# Values estimated by a neural network for possibly hypothetical materials

## Al$_{2}$InMgNi$_{2}$U$_{4}$ in P4/mmm
ML-r2SCAN meta-GGA results
spin polarisation at Fermi level: 32 %

## Zr3Ti9ZnCrC6 in R-3
ML-r2SCAN meta-GGA results
spin polarisation at Fermi level: -5 %

## CuGa$_{2}$SSe$_{3}$ in P1
ML-r2SCAN meta-GGA results
spin polarisation at Fermi level: -38 %

## RuNi5Pd2 in Immm
ML-r2SCAN meta-GGA results
spin polarisation at Fermi level: -55 %